Surrogate-model predictions

4H-SiC (P63mc), Al on the Si sublattice immediately neighbouring a single Zn atom replacing C
functional: estimated HSE06
binding energy with pair and constituents neutral: 1.59 eV